The following values are all machine-learning estimates of the named functional's results, rather than calculations or measurements. Some random noise has been added.

We report the ML-estimated r2SCAN film-substrate work of separation (including relaxation, with the impurity remaining on the surface where it is more stable) for Cu(111) on NiGe(210) with C at an areal density of 2.0 nm^-2 trapped beneath the film (remark: not checked against measurements) as 2.33 J m-2.
This section concerns the Ba(110)/TiC(110) junction incorporating F at 14.2 atoms per nm² (remark: this method has passed no lab check, and failed one on pairs that react), whose relaxed work of separation (impurity left on the energetically preferred surface) in ML-estimated r2SCAN+rVV10 is 1.4 J m-2.
The interface segregation energy (referenced to the dopant inside the semiconductor, negative if the best interface site attracts it) obtained with ML-estimated r2SCAN for one Ti atom in an interstitial position placed at the amorphous Al0.8Y0.2O1.5-on-Ge(001) interface (remark: an idealized interface; a learned potential made the glass) is -3.4 eV.
Going by ML-estimated r2SCAN, the dopant segregation energy (positive if the dopant prefers the semiconductor interior to every interface site) for In occupying one Si site at the interface between Cu and Si(001) (remark: an idealized interface) should be -1.0 eV.
In the case of Ru(0001) on baddeleyite-structured HfO2(111) with 4.1 atoms of O per square nanometre trapped beneath the film (remark: not checked against measurements), the relaxed work of separation (impurity left on the energetically preferred surface) from ML-estimated r2SCAN is about 1.05 J m-2.
Density functional theory with ML-estimated HSE06 puts the interstitial binding energy (relative to the existing neutral cluster and a distant neutral interstitial, positive if bound) for a single W interstitial bound to a complex of one vacancy and four Sb on adjoining lattice sites in α-germanium at 1.3 eV.
This section concerns a vacancy of B next to As on B's site in BN (F-43m), whose binding energy E<sub>b</sub> for neutral pair from neutral constituents (positive = bound) in ML-estimated HSE06 is 5.5 eV.
The ML-estimated HSE06 functional places the full dissociation energy (cost of separating the cluster into a vacancy and individual dopants, all neutral) for the dopant-decorated vacancy Sb2In2V in Ge at 4.8 eV.
Within the ML-estimated r2SCAN approximation, the interface segregation energy for the Zr interstitial at the boundary between Ge(111) and a film of Sn (remark: an idealized interface) takes the value -1.6 eV.
Question: For Zn on the Ge sublattice at the buried interface of RhGe-covered Ge(001) (remark: an idealized interface), what is the segregation energy (energy change on moving the dopant from inside the semiconductor to its most stable interface site) in ML-estimated r2SCAN? Answer: -1.0 eV.
In the ML-estimated HSE06 description of the complex formed by Zn at an interstitial site and substitutional Pd in Ge (germanium), the E_bind for neutral defects (positive = bound) is 2.5 eV.
We consider Ga on Ge's site next to Pd on Ge's site in zinc-blende SiGe (F-43m, an ordered alloy), for which the ML-estimated HSE06 pairing energy for neutral pair from neutral constituents (positive if bound) is 0.41 eV.
